Q: What does ML-r²SCAN+D3 give for amorphous S62Ge32As6 (remark: a learned potential made the glass)?
A: The predicted bandgap without tail states is 2.19 eV.

Q: What does ML-r2SCAN meta-GGA give for amorphous Ta0.36Si0.33Al0.24Y0.07O1.33N0.47 (remark: a learned potential made the glass)?
A: The predicted band gap including tail states is 2.79 eV.

Q: What does ML-r²SCAN+D3 give for amorphous As43Te36Ga21 (remark: a learned potential made the glass)?
A: The predicted bandgap without tail states is 1.20 eV.

Q: What does ML-HSE06 hybrid DFT give for amorphous Al2O3-La2O3-SiO2-TiO2 (molar ratio 35.2:21.1:34.4:9.4) (remark: a learned potential made the glass)?
A: The predicted band gap including tail states is 5.03 eV.

Task: estimate the ML-HSE06 hybrid DFT result for amorphous La2O3-doped SiO2 (10.5 mol% La2O3) (remark: a learned potential made the glass).
Answer: predicted band gap including tail states 5.85 eV

Task: estimate the ML-r2SCAN meta-GGA result for amorphous Si80Al13Ti7 oxide (remark: a learned potential made the glass).
Answer: predicted band gap including tail states 3.52 eV

Task: estimate the ML-r²SCAN+D3 result for amorphous As57Si14Se29 (remark: a learned potential made the glass).
Answer: predicted bandgap without tail states 1.57 eV

Q: What does ML-HSE06 hybrid DFT give for amorphous Al2O3-SiO2-MgO (29 mol% SiO2 and 9.7 mol% MgO, balance Al2O3) (remark: a learned potential made the glass)?
A: The predicted band gap including tail states is 5.31 eV.

Q: What does ML-r²SCAN+D3 give for amorphous Se82Sb10Ga8 (remark: a learned potential made the glass)?
A: The predicted bandgap without tail states is 1.20 eV.

Task: estimate the ML-r2SCAN meta-GGA result for amorphous Mg0.51Si0.43Ti0.06O0.99N0.33 (remark: a learned potential made the glass).
Answer: predicted band gap including tail states 2.78 eV

Task: estimate the ML-HSE06 hybrid DFT result for amorphous Si51Al37Sc12 oxynitride with 22% N (remark: a learned potential made the glass).
Answer: predicted band gap including tail states 4.44 eV

Task: estimate the ML-HSE06 hybrid DFT result for amorphous Si42S34Ga14Te10 (remark: a learned potential made the glass).
Answer: predicted bandgap without tail states 2.13 eV

Q: What does ML-r²SCAN+D3 give for amorphous Ge29Sb9Si20Te42 (remark: a learned potential made the glass)?
A: The predicted bandgap without tail states is 1.08 eV.

Task: estimate the ML-r²SCAN+D3 result for amorphous S69Ge31 (remark: a learned potential made the glass).
Answer: predicted bandgap without tail states 2.39 eV

Q: What does ML-HSE06 hybrid DFT give for amorphous Se84As16 (remark: a learned potential made the glass)?
A: The predicted bandgap without tail states is 2.16 eV.

Task: estimate the ML-r²SCAN+D3 result for amorphous As59Ge3Se38 (remark: a learned potential made the glass).
Answer: predicted bandgap without tail states 1.51 eV